hexagonal Si2Sb2Ir5Ru5 in P6_3cm, No. 185
functional: ML-r²SCAN+rVV10
estimated band gap: 0.00 eV

rhombohedral NiMg3C3 in R-3, No. 148
functional: ML-DFT (r2SCAN)
bulk modulus: 99 GPa

alpha-cuprous aluminum tetrachloride
functional: ML-r²SCAN+rVV10
shear modulus: 7.6 GPa

Li5Ni6Sn2N2O18 in P212121
functional: ML-r²SCAN+U
electron effective mass: 5.9 electron masses

rhombohedral Bi4Te3 (10-11)/cubic GaP (110)
functional: ML-r²SCAN+rVV10 with HSE06 band edges
valence offset (film less substrate): 0.74 eV

monoclinic Mo2Ni3N4 in C2/m, No. 12, (110)-oriented surface
functional: ML-DFT (r2SCAN)
surface energy: 1.46 J/m²

orthorhombic barium hexafluorozirconate in Cmme, No. 67, K dopant on a Ba site, in the growth that favours it most
functional: ML-r²SCAN with HSE06 band edges
remark: further charges may be stable
formation energy with Fermi level in mid gap: -1.24 eV

amorphous Te0.67Bi0.27Ti0.06O1.86
functional: ML-r²SCAN+rVV10
remark: a learned potential made the glass
formation energy: -1.30 eV/atom

amorphous germanium oxynitride (N/(N+O) = 0.43)
functional: ML-r²SCAN with HSE06's shift
remark: a learned potential made the glass; this method failed a lab check
estimated Tauc gap: 3.32 eV

SrHf0.5Sn0.5O3–PbTiO3 heterointerface on SrTiO3(001)
functional: an ML model of a dielectric-dependent hybrid+SOC
remark: this method failed a lab check
hole barrier from the first layer into the second: -1.78 eV

amorphous Ge85Hf10Zr5 oxide
functional: ML-r²SCAN+rVV10
remark: a learned potential made the glass
Young's modulus: 52.6 GPa

TiRu deposited on AlGaAs2 (110)
functional: ML-DFT (r2SCAN)
interface energy: 1.15 J/m²